Machine-learning estimates, not calculations

At the ML-estimated HSE06 level, the nearest-neighbour pair of an empty Si lattice site and a single F interstitial in alpha-quartz SiO2 (P3221) (remark: shallow levels aren't counted) shows a transition level above valence band (-3/-5) of 6.27 eV.